Estimated by a model fitted to DFT

Bi2SiO5 (100) [Cmc21]/Li2Te (111) [Fm-3m] interface
functional: ML-r2SCAN+rVV10
work of separation per unit area: 0.88 J/m2